Machine-learning estimates, not calculations

At the estimated r²SCAN+rVV10 level, the Nb3Si (100) (P4_2/n)/WC (10-10) (P-6m2) interface shows a work of interfacial separation of 4.17 J/m².

At the estimated r²SCAN+rVV10 level, the LaSb (100) (Fm-3m)/CuBS2 (103) (I-42d) interface (remark: this method failed a lab check: work of separation) shows a work of interfacial separation of 0.97 J/m².

According to estimated r²SCAN+rVV10, RuAl(110) on WSi2(110) (molybdenum disilicide structure) (remark: this method has passed no lab check, and failed one on pairs that react) has a work of separation (WoS) of 4.56 J/m².

At the estimated r²SCAN+rVV10 level, the GaAs (111)A (F-43m)/AlAs (111)B (F-43m) interface shows a work of interfacial separation of 2.57 J/m².

At the estimated r²SCAN+rVV10 level, Pnma FeB(110) on Pm-3m SrMg(100) shows a work of interfacial separation of 2.42 J/m².

According to estimated r²SCAN+rVV10, R-3 CaSnO3(10-14) on P213 ZrOS(110) has a work of interfacial separation of 1.97 J/m².

According to estimated r²SCAN+rVV10, the AcH2 (111) (Fm-3m)/LaPd3 (100) (Pm-3m) interface has a work of interfacial separation of 2.72 J/m².

At the estimated r²SCAN+rVV10 level, the ZrSi2 (021) (Cmcm)/PaN (100) (Fm-3m) interface shows a work of interfacial separation of 2.06 J/m².

According to estimated r²SCAN+rVV10, the SrSnO3 (010) (Pnma)/ZrO2 (001) (P4_2/nmc) interface has a work of interfacial separation of 1.66 J/m².

According to estimated r²SCAN+rVV10, the AlP (111)A (F-43m)/CaWO4 (112) (I4_1/a) interface has a work of interfacial separation of 0.86 J/m².

According to estimated r²SCAN+rVV10, the Ag (110) (Fm-3m)/CoO (100) (Fm-3m) interface (remark: this method failed a lab check: work of separation) has a work of interfacial separation of 1.22 J/m².

According to estimated r²SCAN+rVV10, P-3m1 SrZn2P2(0001) on R3c Ag3AsSe3(11-20) has a work of interfacial separation of 0.74 J/m².

At the estimated r²SCAN+rVV10 level, Pmmn RuB2(110) on I4/mmm Pt2Si(101) shows a work of interfacial separation of 2.91 J/m².

At the estimated r²SCAN+rVV10 level, TiSi2 (001) (C49 type) covered by Ti (0001) (remark: this method has passed no lab check, and failed one on pairs that react) shows a work of separation (WoS) of 4.1 J/m².

At the estimated r²SCAN+rVV10 level, the Mo3B2 (100) (P4/mbm)/PtGeSe (010) (Pca2_1) interface (remark: this method failed a lab check: work of separation) shows a work of interfacial separation of 2.65 J/m².

According to estimated r²SCAN+rVV10, the Ta4N5 (001) (I4/m)/TbN (100) (Fm-3m) interface (remark: this method failed a lab check: work of separation) has a work of interfacial separation of 3.15 J/m².

At the estimated r²SCAN+rVV10 level, the TiSi2 (001) (Cmcm)/AuSn (10-10) (P6_3/mmc) interface shows a work of interfacial separation of 1.72 J/m².

According to estimated r²SCAN+rVV10, Im-3m Nb(110) on P21/m ZrSe3(001) (remark: this method failed a lab check: work of separation) has a work of interfacial separation of 3.19 J/m².

According to estimated r²SCAN+rVV10, the PtSi (101) (Pnma)/Bi (01-12) (R-3m) interface has a work of interfacial separation of 1.4 J/m².

At the estimated r²SCAN+rVV10 level, the IrSi (101) (Pnma)/HfS2 (0001) (P-3m1) interface (remark: this method failed a lab check: work of separation) shows a work of interfacial separation of 0.38 J/m².

According to estimated r²SCAN+rVV10, the Li (111) (Im-3m)/LuTaO4 (010) (P2/c) interface (remark: this method failed a lab check: work of separation) has a work of interfacial separation of 0.97 J/m².

At the estimated r²SCAN+rVV10 level, the InN (0001)A (P6_3mc)/CdS (10-10) (P6_3mc) interface shows a work of interfacial separation of 0.99 J/m².

According to estimated r²SCAN+rVV10, the InP (110) (F-43m)/CsPbF3 (110) (Pm-3m) interface has a work of interfacial separation of 0.51 J/m².

At the estimated r²SCAN+rVV10 level, the W2B (211) (I4/mcm)/Sc2Te3 (001) (Fddd) interface (remark: this method failed a lab check: work of separation) shows a work of interfacial separation of 1.71 J/m².